According to ML-HSE06 + SOC, the Al₀.₂₅Ga₀.₇₅As₀.₈₇₅Sb₀.₁₂₅/Al₀.₁₈₇₅In₀.₈₁₂₅As heterojunction on GaSb(001) (remark: this method failed a lab check) has a hole barrier from the first layer into the second of 0.33 eV.
According to ML-r²SCAN, the (10-10) face of Pt₂Cu₃In₂Zn₅Mg₁₆ [P-31m, #162] has a work function of 3.75 eV.
At the ML-r²SCAN level, SiO₂-HfO₂-La₂O₃ glass (molar ratio 62.6:25.7:11.7) (remark: a learned potential made the glass) shows a static dielectric constant of 10.3.
According to ML-r²SCAN+rVV10, Ir (100)/Ca₂Sn (001) (remark: this method failed a lab check) has a work of separation of 3.32 J/m².
According to ML-HSE06 + SOC, the ZnO/Al₀.₆₂₅In₀.₃₇₅N heterojunction on Al₀.₆₂₅Ga₀.₃₇₅N(0001) (remark: this method failed a lab check) has a hole barrier from the first layer into the second of 0.06 eV.
According to ML-r²SCAN+rVV10 with HSE06 band edges, I4/mmm TiAl3(112) on F-43m BeS(110) (remark: this method failed a lab check) has an electron barrier of 1.41 eV.
At the ML model of a dielectric-dependent hybrid + SOC level, the β-Al₀.₇₅In₀.₅Ga₀.₇₅O₃/β-AlGa₀.₇₅In₀.₂₅O₃ heterojunction on β-In₀.₂₅Ga₁.₇₅O₃(001) (remark: this method failed a lab check) shows an electron barrier from the first layer into the second of 0.40 eV.
According to ML-r²SCAN, quasi-harmonic to first order, AlLaClOF₃ [R-3m, #166] has a mean linear thermal expansion at 300 K by r2SCAN of 14.5 10⁻⁶/K.
According to ML-r²SCAN, V(S)× in Pu₃Li₄S₈ [R-3m, #166] (under sulfur-rich conditions) has a formation energy of 1.54 eV.
According to ML-r²SCAN with HSE06's shift, Te₄₀Y₃₅Se₁₇In₈ glass (remark: a learned potential made the glass; this method failed a lab check) has an estimated Tauc gap of 1.70 eV.
According to ML-r²SCAN, Cu₁₂Co₈In₃₀La₅ [P4/mmm, #123] has a formation energy of -0.21 eV/atom.
At the ML-r²SCAN+D4 level, the (110) face of CuYCl₄ [P4/nbm, #125] shows an ionization energy of 5.80 eV.